Surrogate-model predictions

monoclinic ZrO2 in P21/c, 1NN complex of B occupying one Zr site with the N_O substitutional defect by surrogate HSE06 (remark: shallow levels aren't counted) → +2/-2 thermodynamic level below the CBM 2.66 eV
monoclinic HfO2, Ba_Hf-V_Hf pair by ML-HSE06 (remark: shallow levels aren't counted) → -2/-4 transition level relative to the CBM (downward) 3.29 eV
3C-SiC, Be_Si-S_C complex by surrogate HSE06 (remark: shallow levels aren't counted) → transition level below conduction band (+1/0) 2.08 eV
diamond cubic Si in Fd-3m, complex of an Al_Si substitution and a Ti_Si substitution by ML-predicted HSE06 (remark: shallow levels aren't counted) → 0/-1 level below the conduction band minimum 0.8 eV
2H-AlN, nearest-neighbor pair of a beryllium atom at an interstitial site and a Te_N substitution by estimated HSE06 (remark: shallow levels aren't counted) → transition level below conduction band (+1/0) 0.49 eV